* RuTi$_{25}$YO$_{53}$ (space group P2): ML-r²SCAN+U and HSE06 frequency of the highest polar LO mode 882 1/cm
* In$_{0.125}$Al$_{0.875}$Sb/In$_{0.375}$Al$_{0.625}$As$_{0.5}$Sb$_{0.5}$, strained to InAs (001): ML-HSE06 + spin-orbit coupling predicted band gap of In$_{0.125}$Al$_{0.875}$Sb 1.30 eV